compound  symmetry  system  functional  remark  result
amorphous Al₂O₃-HfO₂-SiO₂ (43.9 mol% Al₂O₃ and 10.1 mol% SiO₂, balance HfO₂)  -  -  ML-r2SCAN+rVV10  a learned potential made the glass  Young's modulus 148 GPa
CsRbLiInTe₄  P1̄, no. 2  -  ML-r2SCAN and r2SCAN+rVV10  -  electronic permittivity 5.66
Ti₃Ge(0 0 1)  Pmmn, no. 59  -  ML-r2SCAN  -  work function 4.13 eV
Re6IrB3  P63mc  -  ML-r2SCAN  -  shear modulus 174 GPa
KNbO3/K0.5Ag0.5TaO3 on BaSnO3(001)  -  -  an ML model of a dielectric-dependent hybrid+SOC  this method failed a lab check  hole barrier from the first layer into the second 0.10 eV
junction between Cd₀.₇₅Mg₀.₂₅S₀.₃₁₂₅Se₀.₆₂₅Te₀.₀₆₂₅ and ZnTe (substrate: GaSb(110))  -  -  ML-HSE06+SOC  this method failed a lab check  hole barrier from the first layer into the second -0.95 eV
CdSiAsP  Cc, no. 9  aluminum substituting for silicon  ML-HSE06  further charges may be stable  transition level above valence band (0/-1) 0.01 eV
La₇Ta₄Ga₁₄RePt₉Rh₇  P4/nmm, no. 129  -  ML-r2SCAN  -  predicted band gap 0.00 eV
GaN channel with an amorphous Al₀.₉Sn₀.₁O₁.₅₅ dielectric  -  -  ML-r2SCAN with hybrid band edges  a learned potential made the glass; this method failed a lab check  electron barrier 1.34 eV
Mg₂Si₂AsP₃  C2, no. 5  carbon substituting for phosphorus  ML-r2SCAN with HSE06 band edges  further charges may be stable  transition level above valence band (0/-1) 0.22 eV
amorphous S41Nb35In17Si7 oxide  -  -  ML-r2SCAN+rVV10  a learned potential made the glass  Young's modulus 55 GPa
crystalline Pd₃Mo/amorphous ZrO₂  -  -  ML-r2SCAN  a learned potential made the glass; this method failed a lab check  effective work function 4.49 eV
Ba₇FeNi₄As₇Rh₁₁  Pmc2₁, no. 26  -  ML-r2SCAN  without LO-TO splitting  highest zone-center phonon 293 cm⁻¹
Ca2Zn3SeS4  I-4m2  -  ML-r2SCAN+rVV10  -  mean lattice thermal conductivity with one isotope of each element at 300 K by the Boltzmann equation in r2SCAN 3.22 W/(m K)
Si₅Sb₅Pd₃Pt₂₀Rh₂  P1, no. 1  -  ML-r2SCAN  -  formation energy -0.49 eV per atom
cubic ZrIr₃ (100) on a trigonal ThCu₂P₂ (101̄1) substrate  -  -  ML-r2SCAN+rVV10 with HSE06 band edges  this method failed a lab check  electron barrier 0.00 eV